Estimated by a model fitted to DFT

We ran estimated HSE on a vacancy of B next to interstitial F in h-BN (P63/mmc) and found that its binding energy (positive if they attract) (v_B(-1) + F_i(-1) → v_B–F_i(-2)) is 1.22 eV.
When a pair made of a substitutional Ag impurity at the Si site and a substitutional As impurity at the Si site (Ag_Si–As_Si) in 4H-SiC is calculated with ML-estimated HSE (remark: shallow levels aren't counted), the transition level above valence band (-1/-2) is 2.06 eV.
We ran ML-estimated HSE on a pair made of a substitutional Ge impurity at the Hf site and a substitutional Zn impurity at the Zr site (Ge_Hf–Zn_Zr) in HfZrO4 (No. 7) (an ordered alloy) and found that its binding energy (positive if they attract) (Fermi level at mid-gap) is 0.36 eV.
When a pair made of a substitutional Al impurity at the Mo site and a substitutional Ge impurity at the Mo site (Al_Mo–Ge_Mo) in molybdenite (MoS2) (No. 194) is calculated with ML-predicted HSE, the binding energy (positive if they attract) (between neutral defects) is 0.19 eV.
We ran ML-estimated HSE on a pair made of a substitutional Cd impurity at the Hf site and a substitutional W impurity at the Hf site (Cd_Hf–W_Hf) in HfO2 (No. 29) and found that its binding energy (positive if they attract) (Cd_Hf(-2) + W_Hf(+1) → Cd_Hf–W_Hf(-1)) is 0.58 eV.
We ran estimated HSE on Ag hopping between interstitial positions in corundum Al2O3 (No. 167) (neutral) and found that its migration barrier is 1.36 eV.
When a pair made of a Co interstitial defect and a Mn interstitial defect (Co_i–Mn_i) in anatase TiO2 is calculated with estimated HSE, the binding energy (positive if they attract) (Co_i(+2) + Mn_i(+4) → Co_i–Mn_i(+6)) is -0.72 eV.
We ran estimated HSE on a pair made of a substitutional La impurity at the Zr site and a substitutional W impurity at the Zr site (La_Zr–W_Zr) in m-ZrO2 (remark: shallow levels aren't counted) and found that its transition level above valence band (+1/0) is 3.17 eV.